Output of a DFT surrogate:

At the ML-r²SCAN level, colquiriite-type LiCaGaF₆ (evaluated at temperature T = 300 K) shows a lattice contribution to the thermal conductivity with 100 nm grains of 2.92 W m-1 K-1.